Estimates, from a fitted model

Columns: ML-estimated band gap [electronvolts]; ML-estimated formation enthalpy per atom [eV/at.]; ML-estimated bulk modulus [GPa]; ML-estimated Debye temperature θ_D [K]; ML-estimated atomic volume [Å³]
I$_{0.85}$O$_{0.15}$Cl$_3$ is 2.36 -0.32 9.6 133 29.5
Fe0.9Mg0.1I2 is 4.04 -0.46 18.2 136 32.9
BiCuSe$_2$GeF$_3$ is 1.69 -1.38 43.1 214 18.65
Mg0.9Cs0.1NdBS4 is 3.05 -1.53 54 306 20.8
Ba1.8Sr0.2Ta2O7 is 3.98 -3.30 110 358 14.51
TbH2Cl is 2.86 -1.30 48.0 296 14.79
TlBr$_{0.4}$Cl$_{0.6}$ is 2.92 -0.99 23.2 131 30.3
Be$_{0.19}$Zn$_{0.81}$S is 4.00 -1.08 83 375 18.65
BaPd$_3$O$_4$ is 0.41 -1.26 149 352 13.59
Sn0.2Co0.8O2 is 1.01 -1.16 145 495 10.45
Co0.05MoNi0.95O6Sr2 is 1.96 -2.51 146 423 12.15
ErCr$_{0.7}$La$_{0.3}$O$_3$ is 3.08 -3.41 182 472 11.98
BaCe$_2$Te$_4$ (I$\bar{4}$3d) is 1.33 -1.83 42.0 181 34.7
Rb4PbI6 is 3.24 -1.37 10.0 103 46.3
GeS$_{0.3}$Se$_{0.7}$ is 1.30 -0.30 37.7 231 22.1
CsGeB$_3$S$_7$ (Pna2$_1$) is 2.99 -0.70 22.9 260 22.3
SrMnH$_9$ is 2.68 -0.16 32.3 434 9.01
SrCdGeO$_4$ is 3.87 -2.26 88 349 14.75
Na$_6$Sb$_4$Se$_9$ is 1.65 -0.74 23.7 188 26.7
Y$_{0.3}$In$_{1.7}$Te$_3$ is 0.93 -0.58 27.1 165 34.7
Cs$_3$VTe$_3$O$_{13}$ is 2.54 -1.66 54 281 17.02
Hg$_3$PSe$_4$I is 2.21 -0.23 26.6 133 28.4
NaSm(AsS$_3$)$_2$ is 2.04 -0.91 33.9 241 22.8
Sr3V4S2O19 is 2.85 -2.49 61 375 13.38